Neural-network predictions for known or invented materials

Y3ScNi8As8 in P4/nmm
functional: ML-r²SCAN
plasma frequency: 3.2 eV

non-crystalline Zr19.7Lu14.9Mg1.8O63.6
functional: ML-r²SCAN+rVV10
remark: a learned potential made the glass
modulus of elasticity: 131 GPa

non-crystalline silver-tellurium-selenium (4 at.% Ag, 92 at.% Te and 4 at.% Se)
functional: ML-r²SCAN+rVV10
remark: a learned potential made the glass
volumetric mass density: 5.9 g cm⁻³

TiSn2O6 in C2/c, at 300 K
functional: ML-r²SCAN
isotopically pure lattice thermal conductivity: 4 W m⁻¹ K⁻¹